## amorphous Al72Si17Y11 oxide
ML-DFT (r2SCAN) results
remark: a learned potential made the glass
formation energy: -3.2 eV/atom